Note: every value here is a machine-learned estimate of the named method's result; none was calculated or measured. Some random noise has been added.

The ML-r2SCAN+rVV10 value of the relaxed work of separation for the Nb(110)/wurtzite-type GaN(10-10) interface with 2.3 B atoms per square nanometre (remark: this method failed its lab check) is about 3.2 J/m².
For the pair binding strength (energy by which the neutral pair lies below its separate neutral constituents) of the nearest-neighbour pair of a single O vacancy and Br at a site normally held by O in litharge-type SnO, ML-HSE06 yields 0.7 eV.
Evaluating the defect-defect binding energy for a pair of adjacent defects in GaN comprising the Al_i defect and one As atom in place of a host Ga atom (remark: all defects neutral) with ML-HSE06 gives 1.0 eV.
Method: ML-r2SCAN; property: interface segregation energy (referenced to the dopant inside the semiconductor, negative if the best interface site attracts it); structure: the Y (hcp)/Si(001) interface with N at a site normally held by Si (remark: an idealized interface); value: -3.0 eV.
The value we adopt for the ML-HSE06 defect-pair binding energy (all species neutral, positive for attraction) of a pair of adjacent defects in CeO2 (Fm-3m) comprising the Co_i defect and C occupying one Ce site is 4.2 eV.
This section concerns the dopant-decorated vacancy N3V in Ge (Fd-3m) after capturing an extra O atom between lattice sites, whose incremental binding energy (separate cluster and interstitial minus the combined complex, all neutral) in ML-HSE06 is 1.09 eV.
For the relaxed separation work (lower of the values for leaving the impurity on the film or on the substrate) for In(101) deposited over 6.7 atoms of B per square nanometre on baddeleyite-type ZrO2(111) (remark: this method failed a lab check: a work of adhesion's change between two substrates), the ML-r2SCAN+rVV10 value is about 0.8 J/m2.
Density functional theory with ML-HSE06 puts the pairwise binding energy for Ge (Fd-3m) containing a single Zn interstitial and one Cu atom in place of a host Ge atom as nearest neighbours (remark: all defects neutral) at 2.2 eV.
The short answer is that the ML-HSE06 neutral-pair binding energy (positive when the pair is more stable than its separate neutral parts) for the B_Sc substitutional defect next to the S-on-O substitution in Sc2O3 (Ia-3) is about 1.5 eV.
